Surrogate-model predictions

Calculations on Cmcm ScGe(111) on I41/a SrMoO4(101) with surrogate r2SCAN+rVV10 (remark: this method failed a lab check: work of separation) yield a W_sep of 0.71 J m-2.